Estimates, from a fitted model

# ML-estimated static dielectric constant
Li$_{2}$Dy$_{2}$CO$_{2}$ (P$\bar{3}$m1) is 18.7
Ta$_{2}$Ni$_{2}$S$_{7}$ is 21.7
Ba₂EuO₆Ta is 36.1
BaAgB2Se5 is 10.1
Ho$_{4}$Au$_{2}$O$_{9}$ is 13.6
YbFe$_{0.01}$Cr$_{0.99}$O$_{3}$ is 20.1
K$_{6}$Al$_{2}$S$_{9}$As$_{2}$ is 8.1
Mg$_{2}$Sn$_{0.5}$Si$_{0.5}$ is 22.3
Sc$_{4}$Ge$_{3}$O$_{12}$ is 11.1
Ca3GaSb3 is 18.4
PrTaGeO$_{6}$ is 27.9
Be$_{0.24}$Zn$_{0.76}$O is 8.1
RbMg0.7Zn0.3PO4 is 6.6
Rb2PdCl4 is 4.81
Sr$_{4}$La$_{3}$InO$_{10}$ is 23.6
BaNd$_{2}$S$_{4}$ (I4$_{1}$/a) is 16.1
YTiVO$_{6}$ is 17.5
InAlSc2S0.36O5.64 is 17.1
V$_{10}$Ge$_{2}$MoO$_{24}$ is 21.0
Sr$_{3.99}$Eu$_{0.01}$Rh$_{14}$O$_{25}$ is 14.7
Li$_{4}$SN$_{2}$O$_{2}$ is 6.8
SnAs$_{2}$O$_{7}$ is 7.7
FeSn$_{2}$O$_{2}$(PO$_{4}$)$_{2}$ is 8.1
Cu2EuNbO6 is 20.3
Ba$_{5}$Ta$_{2.97}$Nb$_{1.03}$O$_{15}$ is 28.9
Cd$_{3}$SiO is 24.9
Sr(BrO3)2 is 6.9
MnH₆B₂As₂O₁₂ is 6.4
RbAs$_{3}$ (I4/mcm) is 9.3
CdGa$_{2}$Rh$_{2}$O$_{7}$ is 11.9
Nd$_{2}$MgIrO$_{6}$ is 17.5
RbTaSiO5 (C2/c) is 23.6